Machine-learning estimates, not calculations

Calculations on ScB2(10-11) (P6/mmm)/GaS(0001) (P6_3/mmc) with ML-estimated r²SCAN+rVV10 (remark: this method failed a lab check: work of separation) yield an ideal work of separation of 0.53 J m⁻².
Calculations on P63/mmc Re(0001) on Fd-3m LaPt2(110) with ML-estimated r²SCAN+rVV10 yield an ideal work of separation of 3.41 J m⁻².
With ML-estimated r²SCAN+rVV10, we obtain for CrO2(110) (P4_2/mnm)/YCuO2(11-22) (P6_3/mmc) (remark: this method failed a lab check: work of separation) an ideal work of separation of 2.01 J m⁻².
Calculations on ThRh3(100) (Pm-3m)/CaSe(100) (Fm-3m) with ML-estimated r²SCAN+rVV10 (remark: this method failed a lab check: work of separation) yield an ideal work of separation of 2.07 J m⁻².
With ML-estimated r²SCAN+rVV10, we obtain for Ta2Te3(20-1) (C2/m)/Sc3InN(100) (Pm-3m) an ideal work of separation of 1.26 J m⁻².
With ML-estimated r²SCAN+rVV10, we obtain for BaAg5(11-21) (P6/mmm)/Nb2Se(100) (C2/m) an ideal work of separation of 1.41 J m⁻².
With ML-estimated r²SCAN+rVV10, we obtain for Ti3O(0001) (P-31c)/Na(110) (Im-3m) an ideal work of separation of 1.36 J m⁻².
Calculations on Pd3S(110) (Cmcm)/ErSb(100) (Fm-3m) with ML-estimated r²SCAN+rVV10 yield an ideal work of separation of 2.23 J m⁻².
Calculations on La(0001) (P6_3/mmc)/Pd3B(010) (Pnma) with ML-estimated r²SCAN+rVV10 yield an ideal work of separation of 3.43 J m⁻².
With ML-estimated r²SCAN+rVV10, we obtain for Ta2N(10-10) (P-31m)/SrMg2N2(10-11) (P-3m1) (remark: this method failed a lab check: work of separation) an ideal work of separation of 2.46 J m⁻².
Calculations on TiSi2(001) (Fddd)/LaSeF(10-10) (P6_3/mmc) with ML-estimated r²SCAN+rVV10 (remark: this method failed a lab check: work of separation) yield an ideal work of separation of 0.91 J m⁻².
Calculations on Mg(0001) on a SrO(001) substrate with ML-estimated r²SCAN+rVV10 (remark: this method failed a lab check: a work of adhesion's change between two substrates) yield an ideal work of separation of 0.6 J m⁻².